Surrogate-model predictions

Calculations on SrZnF4(001) (I41/a)/Bi2SiO5(100) (Cmc21) with ML-r2SCAN+rVV10 yield an interface separation energy of 1.68 J/m².